ZnAg4Po2SbSe8 (space group P-3m1) | ML-DFT (r2SCAN) | plasma frequency ω_p 2.67 eV
MnScSi4Ta2 (space group P1, triclinic) | ML-DFT (r2SCAN) (remark: without LO-TO splitting) | ω_max(Γ) 450 cm-1
GaTaO4 (gallium tantalate) (space group Pnc2, orthorhombic), Ga-site Mg (Mg_Ga) | an ML model of the study of a defect (r2SCAN, against HSE06's band edges) (remark: further charges may be stable) | defect formation energy at mid-gap under the most favorable growth conditions 0.22 eV
Co3Bi–SiO2 interface | ML-DFT (r2SCAN) (remark: a learned potential made the glass) | unrelaxed work of separation 0.04 J m-2
Sc4RhPd3 (space group P4/mmm) | ML-DFT (r2SCAN) | estimated VBM–CBM gap 0.00 eV
R-3m SrZrN2(10-14) on Pnma LaGaO3(001), fit 2 | ML-r2SCAN+rVV10 with HSE06 band edges | VBO (SrZrN2 − LaGaO3) 2.72 eV
FeZn13–AlAs(110) interface | ML-r2SCAN with HSE06 band edges (remark: this method failed a lab check) | Φ_Bn 0.97 eV
AgIn4Pd3Sr2(103) surface (space group P-4m2, tetragonal) | ML-DFT (r2SCAN) | γ_surf 0.82 J m-2